# Neural-network predictions for known or invented materials (not first-principles results)

AgMgF3 in Pnma by ML-r2SCAN+rVV10 shifted to the HSE06 gap -> refractive index at 589 nm 1.59